Q: What does ML-HSE06 with spin–orbit coupling give for AlAs0.0625P0.9375/In0.75Al0.25P on In0.3125Al0.6875P(110) (remark: this method failed a lab check)?
A: The hole barrier from the first layer into the second is -0.50 eV.

Q: What does ML-r²SCAN give for Ga₅Rh₂Sn₄ (P2/m)?
A: The energy of formation is -0.16 eV/atom.

Q: What does ML-r²SCAN give for La36SbW5O72 (P-1)?
A: The energy of formation is -3.48 eV/atom.

Task: estimate the ML-r2SCAN+rVV10 result for Zn(0001) on YPO4(100) (zircon structure) (remark: this method failed a lab check).
Answer: work of separation 0.51 J/m²

Q: What does ML-r2SCAN+rVV10 give for an isolated Ni impurity in C (P6₃/mmc)?
A: The heat of solution from its element is 5.54 eV.

Q: What does ML-r2SCAN+rVV10 give for Cl₆Mg₂Ru (C2/m)?
A: The energy of formation is -1.66 eV/atom.

Q: What does ML-r²SCAN give for a film of Ta₃B₄ on CdSe(0001)?
A: The interface energy is 1.39 J/m².

Q: What does an ML model of the study of adsorption in HSE06 (starting from r2SCAN's structures) give for the (100) surface of TaNb5Ge4 (C2/m)?
A: The adsorption energy of OH by HSE06 is -1.86 eV.

Q: What does ML-r²SCAN give for NdS₆Tm₃ (P2₁/m)?
A: The electronic permittivity is 6.33.

Task: estimate the ML-r2SCAN+rVV10 result for the (102) surface plane of Ga₂HgKS₄ (I4̄).
Answer: surface energy 0.43 J/m2

Q: What does ML-r²SCAN give for Mg₄O₉Ta₂ (P4)?
A: The electronic permittivity by r2SCAN is 3.65.

Q: What does ML-r²SCAN give for a film of Sc on AlGaSb₂(110)?
A: The interface energy is -1.59 J/m².

Q: What does ML-r2SCAN with HSE06's shift give for amorphous zirconium titanium aluminum oxide (Zr₀.₅₇Ti₀.₃₇Al₀.₀₆O₁.₉₇) (remark: a learned potential made the glass; this method failed a lab check)?
A: The predicted Tauc gap is 4.31 eV.

Q: What does ML-r²SCAN give for the (021) surface plane of Ba₄GaO (Cmcm)?
A: The work function is 2.24 eV.

Task: estimate the ML-r²SCAN result for the (010) surface of Ba4Y3InCu8 (P2/c).
Answer: work function 2.43 eV

Q: What does ML-r2SCAN+rVV10 with HSE06 band edges give for P4/nmm BaHBr(101) on Fd-3m Co3O4(110)?
A: The valence offset (film less substrate) is -0.12 eV.

Task: estimate the ML-r2SCAN+U and HSE06 result for Cl₂CoO₆Pb₂S₂ (P2₁/c).
Answer: static permittivity 19.5

Q: What does ML-r2SCAN+rVV10 with HSE06 band edges give for ML WSi₂N₄ on a Td-WTe₂ electrode (remark: this method failed a lab check)?
A: The electron barrier is 1.58 eV.

Q: What does ML-r²SCAN give for PdRhSb₄ (Cmcm)?
A: The shear modulus is 38.9 GPa.

Q: What does ML-r²SCAN give for La2WO6 (C2/c) (remark: without LO-TO splitting)?
A: The top optical phonon is 878 cm-1.

Q: What does ML-r²SCAN give for an isolated Ge impurity in Ga (P6₃/mmc)?
A: The heat of solution from its element is 0.55 eV.

Task: estimate the ML-r2SCAN, from the Fermi surface result for P₆V₅ (Cmmm).
Answer: mean plasma frequency 2.15 eV

Q: What does ML-r²SCAN give for Sr₃Si in contact with a-HfSiO₄ (remark: a learned potential made the glass; this method failed a lab check)?
A: The effective work function is 3.60 eV.

Task: estimate the ML-r2SCAN+U and HSE06 result for HfGa3BiRuO11 (C2/m).
Answer: electronic permittivity 5.83

Q: What does ML-r²SCAN give for amorphous SiO2/HfO2 with an oxide layer of Ta, at 10.9×10¹⁴ cations/cm² (remark: a learned potential made the glass; this method failed a lab check; the HfO2 is largely crystalline)?
A: The threshold shift is -0.220 V.

Task: estimate the ML-r²SCAN result for the (023) surface plane of Cr₆K₆O₂₃Pb (Pbcn) (from the bulk band edges).
Answer: ionization energy 7.47 eV

Q: What does ML-r²SCAN give for Ba4Mg4As3PF4 (P4/nmm)?
A: The hole mass is 0.87 m_e.

Q: What does ML-r2SCAN+rVV10 give for Ba₂I₂Se (P3̄m1)?
A: The hole mass is 1.67 m_e.

Q: What does ML-HSE give for a substitutional Eu impurity at the Pr site in Ba₂InPrS₅ (Cmc2₁) (remark: further charges may be stable; 4f levels left out)?
A: The transition level above valence band (0/-1) is 1.43 eV.

Q: What does ML-r2SCAN+rVV10 give for NiP₂S₆ (C2)?
A: The bulk modulus is 30.7 GPa.

Q: What does ML-r2SCAN+rVV10 with HSE06 band edges give for CuAu(101) on LiAlO2(100) (γ-LiAlO2 structure)?
A: The electron barrier is 2.82 eV.

Q: What does ML-r²SCAN give for the (001) surface of NiCuGa4 (P4/mmm)?
A: The surface energy is 1.26 J/m2.